At the ML-DFT-r2SCAN level, the CuMoRh2 (001) surface (I-4m2) shows a surface energy per unit area of 2.47 J/m2.